MgCo2SbO6 in R3 by ML-r²SCAN+U => hole effective mass along the c axis 4.2 m_e
Ca2RbSb3AsS9 in P-1, No. 2 by ML-r²SCAN+rVV10 => hole effective mass along the c axis 3.2 m_e
RbNaSe2H2 in I4/m, No. 87 by ML-r²SCAN+rVV10 => hole effective mass along the c axis 1.80 m_e
ZrNa2SeS2 in C2/m, No. 12 by ML-r2SCAN => hole effective mass along the c axis 1.89 m_e
Ge7H4EuO5P in Imma, No. 74 by ML-r²SCAN+rVV10 => hole effective mass along the c axis 4.5 m_e
Be2LiNH2 in P4_2/nmc, No. 137 by ML-r2SCAN => hole effective mass along the c axis 3.9 m_e
Sc2OS2 in Ibam by ML-r2SCAN => hole effective mass along the c axis 0.34 m_e
Sn2TiBa3O9 in P-3m1, No. 164 by ML-r2SCAN => hole effective mass along the c axis 1.92 m_e
Rb2Y2TeS3 in P3m1 by ML-r²SCAN+rVV10 => hole effective mass along the c axis 11.5 m_e
Rb2Fr4SbAs in P-6m2, No. 187 by ML-r²SCAN+rVV10 => hole effective mass along the c axis 2.68 m_e
VNbCuO6 in Pca2_1, No. 29 by ML-r²SCAN+U => hole effective mass along the c axis 7.9 m_e
GdK3Si2O7 in P6_3/mcm, No. 193 by ML-r2SCAN => hole effective mass along the c axis 6.2 m_e
MgLaCsTe3 in Cmcm, No. 63 by ML-r²SCAN+rVV10 => hole effective mass along the c axis 2.71 m_e
TiRbClO6 in P312, No. 149 by ML-r2SCAN => hole effective mass along the c axis 21.1 m_e
TiCs3OF5 in I4mm, No. 107 by ML-r2SCAN => hole effective mass along the c axis 10.0 m_e
Li(CH3)2Br in C2/c by ML-r²SCAN+rVV10 => hole effective mass along the c axis 3.3 m_e
SrCa2Si2O7 in P-42_1m, No. 113 by ML-r2SCAN => hole effective mass along the c axis 4.9 m_e
B15H10O6Zn in Immm, No. 71 by ML-r²SCAN+rVV10 => hole effective mass along the c axis 6.4 m_e
Ag3Cu3ZrLi9Cl19 in Pmn2_1, No. 31 by ML-r²SCAN+rVV10 => hole effective mass along the c axis 8.2 m_e
TcFr2H9 in P-62m, No. 189 by ML-r2SCAN => hole effective mass along the c axis 6.3 m_e
RbSCN in Pnma, No. 62 by ML-r²SCAN+rVV10 => hole effective mass along the c axis 5.9 m_e
HfCs2Br4Cl2 in C2/m, No. 12 by ML-r²SCAN+rVV10 => hole effective mass along the c axis 1.51 m_e
Mn2VO4 in I41/amd by ML-r²SCAN+U => hole effective mass along the c axis 3.8 m_e
Fr3KH4 in I4/mmm, No. 139 by ML-r²SCAN+rVV10 => hole effective mass along the c axis 0.92 m_e
SnBeCaSe4 in Ama2, No. 40 by ML-r²SCAN+rVV10 => hole effective mass along the c axis 0.96 m_e
Ac7HoPb7Cl8O15 in P63/m by ML-r²SCAN+rVV10 => hole effective mass along the c axis 2.00 m_e
GaSe2H in Pna2_1, No. 33 by ML-r2SCAN => hole effective mass along the c axis 1.39 m_e
Ta2Co5Si2O14 in P-1, No. 2 by ML-r²SCAN+U => hole effective mass along the c axis 9.9 m_e
NbHfO4 in P-4, No. 81 by ML-r²SCAN+U => hole effective mass along the c axis 5.8 m_e
MgCaK2As2 in P-4m2, No. 115 by ML-r²SCAN+rVV10 => hole effective mass along the c axis 6.9 m_e
OsRuTe4 in P2_1/c, No. 14 by ML-r²SCAN+rVV10 => hole effective mass along the c axis 0.57 m_e
NaK2RuCl6 in P-3m1 by ML-r²SCAN+rVV10 => hole effective mass along the c axis 7.2 m_e